# Surrogate-model predictions (not calculations)

[ML-r²SCAN] BaMg2N2 (space group I4/mcm): Debye temperature from the mean phonon frequency = 596 K
[ML-r²SCAN] CuZn2SeO6 (space group C2/c): bulk modulus = 152 GPa